Values estimated by a neural network for possibly hypothetical materials (not simulated directly).

ML-r2SCAN+U run on Sr2MnWO6 in P2_1/c finished: vibrational Helmholtz free energy at 1000 K = -265 meV atom⁻¹
ML-DFT (r2SCAN) run on MgCeCl6 in R-3 finished: vibrational Helmholtz free energy at 1000 K = -415 meV atom⁻¹
ML-DFT (r2SCAN) run on LaBi5O12 in R-3m finished: vibrational Helmholtz free energy at 1000 K = -283 meV atom⁻¹
ML-DFT (r2SCAN) run on Li4Pa2Mn2Ni13O24 in C2/m finished: vibrational Helmholtz free energy at 1000 K = -206 meV atom⁻¹
ML-DFT (r2SCAN) run on DyCuOSe in P4/nmm finished: vibrational Helmholtz free energy at 1000 K = -388 meV atom⁻¹
ML-r2SCAN+rVV10 run on LaBiTe3 in P2_1/m finished: vibrational Helmholtz free energy at 1000 K = -558 meV atom⁻¹
ML-DFT (r2SCAN) run on Na4ScCr2AuO9 in P21 finished: vibrational Helmholtz free energy at 1000 K = -246 meV atom⁻¹
ML-DFT (r2SCAN) run on SiSeF8 in P-421m finished: vibrational Helmholtz free energy at 1000 K = -248 meV atom⁻¹
ML-DFT (r2SCAN) run on La4Sn2Bi in I-42d finished: vibrational Helmholtz free energy at 1000 K = -553 meV atom⁻¹
ML-DFT (r2SCAN) run on Mn5Fe24PtRh in Pm finished: vibrational Helmholtz free energy at 1000 K = -344 meV atom⁻¹
ML-r2SCAN+rVV10 run on CsNiHfS3 in P-1 finished: vibrational Helmholtz free energy at 1000 K = -396 meV atom⁻¹
ML-DFT (r2SCAN) run on Cs4Li4TiPtO8 in P-1 finished: vibrational Helmholtz free energy at 1000 K = -290 meV atom⁻¹